Surrogate-model predictions

We ran ML-predicted r²SCAN+rVV10 on WSi2(101) on top of VB2(10-11) and found that its separation work is 2.82 J/m2.

We ran ML-predicted r²SCAN+rVV10 on TiAl(110) on top of SrMg2Sb2(0001) (remark: this method failed a lab check: work of separation) and found that its separation work is 1.34 J/m2.

When LuRh2(110) on top of BiAlO3(11-20) is calculated with ML-predicted r²SCAN+rVV10 (remark: this method failed a lab check: work of separation), the separation work is 3.36 J/m2.

We ran ML-predicted r²SCAN+rVV10 on Ca3GeO(011) on top of SrGa2Te4(110) and found that its separation work is 1.71 J/m2.